# Properties predicted by machine learning for possibly hypothetical materials (not calculations)

Compound, Symmetry, System, Theory, Remark, Result
CsRbSnSe3, C2/m, "(001) surface, from the bulk band edges", ML-HSE06 hybrid DFT, -, ionization energy 5.10 eV
InAs/InAs₀.₀₆₂₅P₀.₄₃₇₅Sb₀.₅ heterostructure on a (001) GaSb substrate, -, -, ML-HSE06 + spin-orbit coupling, this method failed a lab check, electron barrier from InAs into InAs₀.₀₆₂₅P₀.₄₃₇₅Sb₀.₅ 0.48 eV
RhCu(310) surface, Pm3̄m, -, ML-r2SCAN meta-GGA, -, γ_surf 2.12 J/m2
InP(110)/AgZn interface, -, -, ML-r2SCAN meta-GGA, -, specific interfacial energy 0.67 J/m2
InAs₀.₁₂₅P₀.₈₇₅/AlAs heterostructure on a (001) InP substrate, -, -, ML-HSE06 + spin-orbit coupling, this method failed a lab check, hole barrier from InAs₀.₁₂₅P₀.₈₇₅ into AlAs 0.02 eV
In₀.₁₈₇₅Ga₀.₈₁₂₅As₀.₆₈₇₅Sb₀.₃₁₂₅/In₀.₁₈₇₅Al₀.₇₅Ga₀.₀₆₂₅As₀.₆₂₅Sb₀.₃₇₅ heterostructure on a (001) In₀.₃₇₅Al₀.₆₂₅As substrate, -, -, ML-HSE06 + spin-orbit coupling, this method failed a lab check, hole barrier from In₀.₁₈₇₅Ga₀.₈₁₂₅As₀.₆₈₇₅Sb₀.₃₁₂₅ into In₀.₁₈₇₅Al₀.₇₅Ga₀.₀₆₂₅As₀.₆₂₅Sb₀.₃₇₅ 0.26 eV
AlLaLi₂S₄, I4̄2m, "P replacing La, in the growth that favours it most", ML-r2SCAN with HSE06 band edges, further charges may be stable, ΔH_f (E_F = E_VBM + E_g/2) 2.03 eV
92.2SiO₂–3.6Al₂O₃–4.1TiO₂ glass (mol%), -, -, ML-r2SCAN meta-GGA, a learned potential made the glass, formation energy -2.94 eV/atom
Al₃V₈, Immm, -, ML-r2SCAN meta-GGA, without LO-TO splitting, highest Γ-point phonon frequency 372 cm^-1
Gd₂Na₂SiGeO₈, Pnma, -, ML-HSE06 hybrid DFT, -, estimated electronic band gap 5.63 eV
MgLi₄Te₃, P4/mmm, -, ML-r2SCAN+rVV10, -, estimated electronic band gap 2.39 eV
W(110) on Ga2O3(01−12) (corundum structure), -, -, ML-r2SCAN+rVV10 with HSE06 band edges, -, electron injection barrier 0.86 eV
V(110) bonded to SiO₂(101) (α-cristobalite structure), -, -, ML-r2SCAN+rVV10, this method failed a lab check, ideal work of separation (W_sep) 0.47 J/m2
Nb₃AlO₆(011̄) surface, P1, from the bulk band edges, ML-HSE06 hybrid DFT, -, ionization energy 4.58 eV
ML SnSe₂/Mg(101̄0), -, -, ML-r2SCAN+rVV10, -, unrelaxed interfacial cleavage energy 5.85 J/m2
SnMg₂SiAs₄, I4̄, "Te interstitial defect, in the growth that favours it most", ML-r2SCAN+rVV10 with HSE06 band edges, further charges may be stable, ΔH_f (E_F = E_VBM + E_g/2) 2.87 eV